Compound	Symmetry	Theory	Ionisation energy [eV]
CsZr₂N₃(0001) surface	P-3m1	ML-DFT (r2SCAN)	1.21
KNiH₉C₂O₁₀(132) surface	P-1	ML-DFT (r2SCAN)	5.41